Hf3Hg4O10 has an ML-estimated bandgap of 2.4 eV.
TeBr2 (tellurium(II) bromide) is known to have a room-temperature ML-estimated band gap of 1.2 electron-volts.
Among its properties, Al2SnGeS6 has an ML-estimated band-gap energy of 2.0 eV.
Hint: CuGa0.8B0.2S2 has an ML-estimated energy gap of 2.3 electron volts.
H9TeSe2O3F5 has an ML-estimated forbidden gap of 3.44 electronvolts.
Ca0.05Cd0.95HfS3; ML-estimated band gap E_g; 2.64 eV
Typical value at room temperature, ML-estimated band gap of Cr0.9Mo0.1Bi2I2O11: 2.4 electron volts
Input parameters for CsGa0.17W1.83O6: ML-estimated bandgap = 3.98 electron volts
K3Li0.1Na0.9MnCl6 (RT): ML-estimated band gap = 4.81 electron volts
Right, the ML-estimated band gap of C7O4S3 is 3.65 eV.
Bear in mind that SrScAgS3 has an ML-estimated band gap of 2.25 eV.
In0.97Ga0.03Sb is characterized by a room-temperature ML-estimated band gap E_g of 0.25 electronvolts.